Machine-learning estimates for materials that may not exist (not first-principles results).

ML-hybrid DFT (HSE06) run on LiBa₂ReO₆ (space group Fm3̄m, no. 225) finished: high-frequency dielectric constant = 4.21
ML-HSE06, on the structure from r²SCAN run on CrVO4 (space group Cc) finished: high-frequency dielectric constant = 6.41
ML-hybrid DFT (HSE06) run on CsAl(CO₃)(OH)₂ (space group Cmcm, no. 63) finished: high-frequency dielectric constant = 2.35
ML-hybrid DFT (HSE06) run on LuBeAlO₄ (space group Pnma, no. 62) finished: high-frequency dielectric constant = 3.26
ML-r²SCANh run on DyAlO3 (space group Pm-3m) finished: high-frequency dielectric constant = 4.04
ML-r²SCAN+U+rVV10 and HSE06 run on Rb₂CCl₄ (space group P2₁, no. 4) finished: high-frequency dielectric constant = 2.49
ML-DFT (r2SCAN) run on TlZn7In14Se29 (space group I-4) finished: r2SCAN-calculated ε_inf = 7.38
ML-DFT (r2SCAN) run on Nb₃In₃BiSbO₁₆ (space group P2₁/m, no. 11) finished: r2SCAN-calculated ε_inf = 5.28